Machine-learning estimates, not calculations

| crystal | functional | remark | work of separation [J/m²] |
|---|---|---|---|
| hexagonal Ti₂GaC (0001) covered by hexagonal Ho (10-11) | ML-estimated r2SCAN+rVV10 | - | 3.15 |
| rhombohedral CaCN₂ (01-12) covered by cubic RbI (100) | ML-estimated r2SCAN+rVV10 | - | 0.26 |
| P-3m1 Ag2F(10-10) on P-62m TaN(11-20) | ML-estimated r2SCAN+rVV10 | - | 1.33 |
| tetragonal Ba₂SnO₄ (001) covered by rock-salt KF (100) | ML-estimated r2SCAN+rVV10 | - | 0.36 |
| monoclinic Pt₃Si (11-1) covered by tetragonal Ta₅Si₃ (101) | ML-estimated r2SCAN+rVV10 | - | 4.54 |
| cubic Ge (111) covered by body-centered tetragonal In (110) | ML-estimated r2SCAN+rVV10 | this method failed a lab check: work of separation | 1.5 |
| cubic NaF (100) covered by cubic SnF₃ (100) | ML-estimated r2SCAN+rVV10 | - | 0.2 |
| orthorhombic Cu₂GeTe₃ (010) covered by β-Ta₂N (11-2-1) | ML-estimated r2SCAN+rVV10 | - | 2.06 |
| rhombohedral PdCoO₂ (0001) covered by antiperovskite Ti₃InN (110) | ML-estimated r2SCAN+rVV10 | - | 5.64 |
| tetragonal Ta₄N₅ (001) covered by tetragonal Zr₉S₂ (001) | ML-estimated r2SCAN+rVV10 | - | 3.39 |
| Pm-3n Nb3Sn(110) on I-42d CuAlS2(110) | ML-estimated r2SCAN+rVV10 | this method failed a lab check: work of separation | 2.78 |
| Pm-3n Nb3Pt(110) on Fd-3m LaNi2(110) | ML-estimated r2SCAN+rVV10 | - | 4.06 |